| Compound | Space group | Theory | Hole mass [m_e] |
|---|---|---|---|
| Ba12GeO48Sr4Ti15 | Cm, No. 8 | ML-r²SCAN+U | 2.59 |